Surrogate-model predictions

Compound	Theory	Remark	Work of separation [J/m²]
Sr(111) in contact with 4H-type SiC(10−10)	ML-estimated r2SCAN+rVV10	this method failed its lab check	2.22